Rough figures, taken from calculations and perturbed at random

formula & space group & case & functional & remark & result \\
\hline
monoclinic HfO2 & - & zirconium–fluorine complex (Zr(Hf)–F(i)) & approximate HSE06 & Zr_Hf–F_i(+1) can rearrange into a lower defect; the host may rearrange around Zr_Hf–F_i(0); Zr_Hf–F_i can rearrange into a lower defect & (+1/0) thermodynamic transition level above the valence band edge 0.47 eV \\
4H-SiC & P63mc & interstitial C next to interstitial O & approximate HSE06 & - & binding energy E_b (C(i) (q = +1) + O(i) (q = 0) -> (C(i)–O(i)) (q = +1), isolated defects minus complex) 3.19 eV \\